Neural-network predictions (not calculations).

Calculations on amorphous Si65Be22Cu9B4 oxynitride with 50% N with ML-r2SCAN+rVV10 (remark: a learned potential made the glass) yield a Young's modulus of elasticity of 149 GPa. With ML-r2SCAN+rVV10, we obtain for amorphous Ge5Te43Se52 (remark: a learned potential made the glass) a Young's modulus of elasticity of 16.1 GPa. Calculations on amorphous Ga48Si35W17 oxide with ML-r2SCAN+rVV10 (remark: a learned potential made the glass) yield a Young's modulus of elasticity of 56 GPa. Calculations on amorphous Hf63Sn21Zn16 oxide with ML-r2SCAN+rVV10 (remark: a learned potential made the glass) yield a Young's modulus of elasticity of 137 GPa. With ML-r2SCAN+rVV10, we obtain for amorphous Si62Sn38 oxynitride with 10% N (remark: a learned potential made the glass) a Young's modulus of elasticity of 85 GPa. With ML-r2SCAN+rVV10, we obtain for a-Ga0.6Ge0.21Zr0.19O1.7 (remark: a learned potential made the glass) a Young's modulus of elasticity of 107 GPa. With ML-r2SCAN+rVV10, we obtain for a-P0.86Hf0.09Zr0.05O2.43 (remark: a learned potential made the glass) a Young's modulus of elasticity of 60 GPa. Calculations on a-TaWOxNy (Ta:W = 77:23, O:N = 95:5) with ML-r2SCAN+rVV10 (remark: a learned potential made the glass) yield a Young's modulus of elasticity of 78 GPa.